A fitted model's guesses for possibly hypothetical materials

Q: What does ML-r²SCAN give for SrY6BiS7 (space group C2/m)?
A: The bulk modulus is 77 GPa.

Q: What does ML-r²SCAN give for trigonal Ta2TiMnPd3 (space group P-31m)?
A: The shear modulus is 56 GPa.

Task: estimate the ML-r²SCAN+rVV10 with HSE06 band edges result for single-layer WSSe (S side down) in contact with zinc (10-10) (remark: this method failed a lab check).
Answer: electron barrier 0.50 eV

Q: What does ML-r²SCAN give for trigonal Ba6PdCu (space group P-31c)?
A: The shear modulus is 6.8 GPa.

Task: estimate the ML-r²SCAN+rVV10 result for AlB2-type BeB2.
Answer: shear modulus 128 GPa

Task: estimate the ML-r²SCAN+U+rVV10 result for monoclinic SrCuCoF6 (space group C2).
Answer: mean electron effective mass 25.4 m_e

Task: estimate the ML-r²SCAN+U result for orthorhombic Ra2UNb3TlFeO15 (space group Cmc21).
Answer: hole mass 6.2 m_e

Task: estimate the ML-r²SCAN with hybrid band edges result for the 4H-SiC–a-Hf0.5La0.5O1.5N0.17 interface (remark: a learned potential made the glass; this method failed a lab check).
Answer: electron barrier 0.44 eV

Task: estimate the ML-r²SCAN result for triclinic Ra3Te2O9 (space group P-1) (remark: without LO-TO splitting).
Answer: highest zone-center phonon frequency 748 cm-1

Task: estimate the ML-r²SCAN+rVV10 result for huntite-type NdGa3(BO3)4.
Answer: mean electron effective mass 0.83 m_e

Q: What does ML-HSE06 + spin-orbit coupling give for the Si1−xGex (x = 0.9375)–magnesium sulfide heterointerface on a (001) Si0.25Ge0.75 substrate (remark: this method failed a lab check)?
A: The electron barrier from the first layer into the second is 0.44 eV.

Task: estimate the ML-r²SCAN result for BiInSb2O8 (space group P21) (at 300 K).
Answer: isotopically pure lattice thermal conductivity 4.9 W/(m K)